Nd2Ge2O7 in Fd-3m was studied in ML-r2SCAN, quasi-harmonic to first order, where its mean linear thermal expansion at 300 K by r2SCAN equals 8.1 10⁻⁶/K.
Within ML-r2SCAN, Y3Zr2NbN6 in C2/m is found to have a mean linear thermal expansion at 300 K of 7.6 ppm/K.
NdB2 in P6/mmm was studied in ML-r2SCAN, quasi-harmonic to first order, where its mean linear thermal expansion at 300 K by r2SCAN equals 7.5 10⁻⁶/K.
Sc2NiAuC in P4/mmm was studied in ML-r2SCAN, quasi-harmonic to first order, where its mean linear thermal expansion at 300 K by r2SCAN equals 9.4 10⁻⁶/K.
Within ML-r2SCAN, quasi-harmonic to first order, Mg4MnRh5 in P4/mmm is found to have a mean linear thermal expansion at 300 K by r2SCAN of 11.4 10⁻⁶/K.
Within ML-r2SCAN, quasi-harmonic to first order, Y9Sb2Se4 in Pm is found to have a mean linear thermal expansion at 300 K by r2SCAN of 11.6 10⁻⁶/K.
Al2Zn3CdTe7 in P-1 was studied in ML-r2SCAN+rVV10, where its mean linear thermal expansion at 300 K equals 8.0 ppm/K.
Within ML-r2SCAN, quasi-harmonic to first order, VFeSi2 in P2_1 is found to have a mean linear thermal expansion at 300 K by r2SCAN of 9.3 10⁻⁶/K.